Estimates from a network trained on simulations for real and hypothetical materials:

Task: estimate the ML-r2SCAN with HSE06 band edges result for β-Ga2O3 (-201) covered by RuSb (remark: this method failed a lab check).
Answer: barrier height Φ_Bn 0.97 eV

Task: estimate the ML-r2SCAN+rVV10 result for YSc7Cu7Ge7Bi3Te27 (space group Cmm2, no. 35).
Answer: CBM effective mass 0.44 m₀

Task: estimate the ML-r²SCAN result for ScVCu2Ge4 (space group Ama2, no. 40).
Answer: bulk modulus B_0 111 GPa

Q: What does ML-r2SCAN with HSE06 band edges give for a Zn vacancy (VZn) in wurtzite-stannite Ag2ZnSiS4 (remark: further charges may be stable)?
A: The (0/-1) acceptor level above the valence band is 0.40 eV.

Task: estimate the ML-HSE result for LiU2Nb2CdO12 (space group P-1, no. 2).
Answer: high-frequency dielectric constant ε_∞ 4.30

Q: What does ML-r²SCAN give for LaPt2GaAl (space group I-4m2, no. 119)?
A: The estimated band gap E_g is 0.00 eV.

Q: What does ML-r2SCAN+rVV10 give for a-Zn30.5Li26O43.5 (remark: a learned potential made the glass)?
A: The density ρ is 4.32 g/cm3.

Q: What does ML-r2SCAN+rVV10 give for a Zn (0001) coating on NiSi2 (110) (fluorite type) (remark: this method failed a lab check)?
A: The W_sep is 1.37 J/m2.